AgScTe$_{2}$O$_{8}$ (Cmmm) | ML-GGA-PBEsol | modulus of rigidity (G): 54 GPa
K$_{8}$In$_{2}$P$_{4}$Pd$_{2}$O$_{19}$ (P6$_{4}$) | ML-r²SCAN | modulus of rigidity (G): 28 GPa
BaNi2 (Fd-3m) | ML-r2SCAN+rVV10 | modulus of rigidity (G): 20 GPa
CaAu$_{2}$Al$_{2}$ (P4/nmm) | ML-r²SCAN | modulus of rigidity (G): 27 GPa
alpha-HfNCl | ML-r²SCAN | modulus of rigidity (G): 27 GPa
Cd$_{4}$Al$_{6}$MoO$_{16}$ (I-43m) | ML-r²SCAN | modulus of rigidity (G): 33 GPa
Cu$_{3}$GaTe$_{2}$I$_{2}$ (P-4m2) | ML-r²SCAN | modulus of rigidity (G): 21 GPa
In$_{3}$GeAs (Pm-3m) | ML-r²SCAN | modulus of rigidity (G): 19 GPa
YCoPtSi$_{2}$ (P4/nmm) | ML-r²SCAN | modulus of rigidity (G): 82 GPa
La$_{3}$YGe$_{8}$Ru$_{8}$ (R-3) | ML-r²SCAN | modulus of rigidity (G): 67 GPa
Sc2CuIn (P4/mmm) | ML-r²SCAN | modulus of rigidity (G): 42 GPa
ZrTaZn$_{6}$ (P-6m2) | ML-r²SCAN | modulus of rigidity (G): 47 GPa
HfTi$_{2}$Ir$_{2}$Zn$_{3}$ (Amm2) | ML-r²SCAN | modulus of rigidity (G): 58 GPa
Ca6Ga2Bi2Te9S3 (C2/c) | ML-r2SCAN+rVV10 | modulus of rigidity (G): 21 GPa
AcY$_{6}$S$_{8}$ (Fm-3m) | ML-r²SCAN | modulus of rigidity (G): 49 GPa
Cr$_{4}$RuPd (F-43m) | ML-r²SCAN | modulus of rigidity (G): 113 GPa